Every entry in this file is a machine-learned estimate of what the listed functional would return, not a calculated or measured result. Some random noise has been added.

In ML-predicted r2SCAN+rVV10, the relaxed work of separation (cost per unit area of detaching the film, with the impurity on the more favourable face) associated with a film of NiAl(110) on VSi-ended V3Si(001) (A15 structure) with F at a coverage of 0.75 ML at the interface (remark: this method has passed no lab check, and failed one on pairs that react) is 1.0 J/m².
The binding energy (energy released when two neutral defects form a neutral pair) obtained with ML-predicted HSE06 for the first-neighbour pair formed by an interstitial Zn atom and H at a site normally held by Ge in Ge (Fd-3m) is 3.41 eV.
For Ir(111) on ZnTiO3(0001) (ilmenite structure) with 0.46 ML of S where the two meet (remark: this method failed a lab check: a work of adhesion's change between two substrates), the interfacial work of separation (both surfaces relaxed, impurity retained by the one that binds it more strongly) at the ML-predicted r2SCAN+rVV10 level of theory is 0.8 J/m².
For a film of Pt(111) on rock salt-type MgO(110) with 9.2e14 atoms/cm² of B at the interface (remark: this method failed a lab check: a work of adhesion's change between two substrates), we find the ML-predicted r2SCAN+rVV10 relaxed work of separation (impurity left on the energetically preferred surface) to be 3.1 J/m2.
With the ML-predicted HSE06 functional, the neutral-pair binding energy for the nearest-neighbour pair of Cr on the Al sublattice and the La monovacancy in LaAlO3 works out to about 0.7 eV.
As for AlAs containing Bi occupying one As site and In substituting for Al as nearest neighbours, the binding energy (separated minus paired, all defects neutral) with ML-predicted HSE06 comes out at about 0.30 eV.
For a defect pair in monolayer MoS2 with substitutional Ru on the Mo site next to W substituting for Mo, the ML-predicted HSE06 neutral complex binding energy is 0.8 eV.
Next is the nearest-neighbour pair of Hf on the Si sublattice and a single Be atom replacing Si in α-quartz SiO2, where ML-predicted HSE06 puts the pair dissociation energy (energy needed to split the neutral pair into isolated neutral defects) at 1.05 eV.
In the case of a single Fe interstitial and the Si vacancy side by side in Si (Fd-3m), the binding energy (energy released when two neutral defects form a neutral pair) from ML-predicted HSE06 is 3.9 eV.
Method: ML-predicted r2SCAN; property: film-substrate work of separation (including relaxation, with the impurity remaining on the surface where it is more stable); structure: the Cu(111)/BaO-ended BaZrO3(001) (cubic perovskite structure) stack with an amount of C equivalent to 2/3 ML between the layers (remark: not checked against measurements); value: about 0.7 J/m2.
Next is a monovacancy in Ge (Fd-3m) after capturing an extra Ag atom between lattice sites, where ML-predicted HSE06 puts the pair binding strength (energy by which the neutral pair lies below its separate neutral constituents) at 2.85 eV.
For a single Pt interstitial at the interface of Ge(001) with an overlayer of HfGa2 (remark: an idealized interface), we find the ML-predicted r2SCAN solute segregation energy (energy with the dopant at its preferred interface site less that with it in the semiconductor) to be about -3.0 eV.
The ML-predicted r2SCAN+rVV10 number for the relaxed separation work of the W(110)/NbB(010) (CrB structure) interface with a sheet density of 1.2e15 S atoms per cm² (remark: this method has passed no lab check, and failed one on pairs that react) is about 2.49 J/m2.
Note that the ML-predicted HSE06 neutral binding energy (referenced to the two isolated neutral defects, positive if pairing is favoured) for the first-neighbour pair formed by the Te_N substitutional defect and O on the N sublattice in AlN (P63mc) is 1.0 eV.
Applied to the CoAl(110)/rutile-type TiO2(101) interface after the addition of 6.0 atoms of H per square nanometre (remark: this method failed a lab check: a work of adhesion's change between two substrates), ML-predicted r2SCAN+rVV10 gives the film-substrate work of separation (including relaxation, with the impurity remaining on the surface where it is more stable) as 0.9 J/m².
In ML-predicted r2SCAN, the segregation energy per dopant atom associated with the Hf interstitial located at the Ge(110)/Mo3Ge (A15) boundary (remark: an idealized interface) is -2.9 eV.
